Machine-learning estimates, not calculations

compound, functional, remark, work of separation (WoS) [J m⁻²]
P63/mmc NbSe2(0001) on Fm-3m Be2C(111), surrogate r²SCAN+rVV10, this method failed a lab check: work of separation, 0.78
Y2C3 (100) [I-43d] with a PrHg (100) [Pm-3m] overlayer, surrogate r²SCAN+rVV10, -, 2.44
VIr3 (100) [Pm-3m] with a TbZn (110) [Pm-3m] overlayer, surrogate r²SCAN+rVV10, -, 4.42
Cs2TeCl6 (100) [Fm-3m] with a FeS2 (100) [Pa-3] overlayer, surrogate r²SCAN+rVV10, -, 0.24
BaSiO3 (001) [P2_12_12_1] with a MnPt (101) [P4/mmm] overlayer, surrogate r²SCAN+rVV10, this method failed a lab check: work of separation, 0.94
TiS2 (0001) [P-3m1] with a NaYS2 (10-11) [R-3m] overlayer, surrogate r²SCAN+rVV10, -, 0.28
GaN (110) [F-43m] with a HgIn (10-14) [R-3m] overlayer, surrogate r²SCAN+rVV10, this method failed a lab check: work of separation, 1.25
ZnAl2Se4 (100) [I-4] with a HfMo2 (110) [Fd-3m] overlayer, surrogate r²SCAN+rVV10, this method failed a lab check: work of separation, 1.9
LaAlO3 (110) [Pm-3m] with a TaC (100) [Fm-3m] overlayer, surrogate r²SCAN+rVV10, this method failed a lab check: work of separation, 1.55
F-43m ZnS(110) on Pm-3m RbHgF3(110), surrogate r²SCAN+rVV10, -, 1.12
FePd (001) [P4/mmm] with a Nb (100) [Im-3m] overlayer, surrogate r²SCAN+rVV10, -, 5.09
YSi2 (101) [I4_1/amd] with a MoB2 (10-14) [R-3m] overlayer, surrogate r²SCAN+rVV10, -, 2.7
Rb2S (111) [Fm-3m] with a SiC2N4 (100) [Pn-3m] overlayer, surrogate r²SCAN+rVV10, -, 0.62
BN (0001) [P6_3/mmc] with a Ba3MgNb2O9 (0001) [P-3m1] overlayer, surrogate r²SCAN+rVV10, -, 0.51
SnS2 (0001) [P-3m1] with a SiO2 (101) [I-42d] overlayer, surrogate r²SCAN+rVV10, -, 0.77
TiTe2 (0001) [P-3m1] with a HfN (100) [Fm-3m] overlayer, surrogate r²SCAN+rVV10, -, 1.5